# Properties predicted by machine learning for real and hypothetical materials (not calculations)

ML-r²SCAN gives a-(SiO2)0.55(TiO2)0.45 (remark: a learned potential made the glass) an estimated band gap Eg including band-tail states of 3.25 eV. ML-r²SCAN predicts that a-Si0.66Al0.29Sc0.05O1.114N0.477 (remark: a learned potential made the glass) has an estimated band gap Eg including band-tail states of 3.27 eV. ML-r²SCAN gives amorphous Sb96Sc4 oxynitride with 36% N (remark: a learned potential made the glass) an estimated band gap Eg including band-tail states of 1.93 eV. ML-r²SCAN gives amorphous Si62Ti38 oxide (remark: a learned potential made the glass) an estimated band gap Eg including band-tail states of 3.36 eV. ML-r²SCAN+D3 predicts that a-Ge42Te58 (remark: a learned potential made the glass) has an estimated bandgap energy with band tails omitted of 0.91 eV. ML-HSE gives a-(GeO2)0.662(Al2O3)0.274(TiO2)0.064 (remark: a learned potential made the glass) an estimated band gap Eg including band-tail states of 4.71 eV. ML-r²SCAN+D3 predicts that a-Ge13Te87 (remark: a learned potential made the glass) has an estimated bandgap energy with band tails omitted of 0.90 eV. ML-HSE predicts that amorphous Al54Si40Ti6 oxide (remark: a learned potential made the glass) has an estimated band gap Eg including band-tail states of 4.61 eV.